Calculated results with some random noise added

baddeleyite-type HfO2, one S atom in place of a host O atom as a nearest neighbour of substitutional Mg on the Hf site
functional: approximate HSE06
remark: Mg_Hf–S_O(+4) may not be converged
energy of the +4/+2 transition above the valence band top: 1.18 eV